Estimated by a model fitted to DFT

estimated r²SCAN+rVV10 gives cubic YNiBi (110) on a cubic FeSi (110) substrate an interface separation energy of 3 J/m^2.